formula, symmetry, case, functional, remark, result
Pt3Sn(111) on ZrO2(001) (tetragonal zirconia structure), -, -, ML-r2SCAN+rVV10, this method failed a lab check, work of separation 0.89 J/m²
tetragonal Mg6K5FrF18, "P4/mmm, No. 123", -, ML-HSE06 hybrid DFT, -, estimated band gap 9.08 eV
tetragonal Ga2TeS4, "I4/m, No. 87", fluorine at the sulfur position (F(S)), ML-HSE06 hybrid DFT, further charges may be stable, transition level above valence band (+1/0) 1.33 eV
Rh2Sn/O-terminated diamond (001) Schottky contact, -, -, ML-r2SCAN with HSE06 band edges, this method failed a lab check, electron barrier 2.88 eV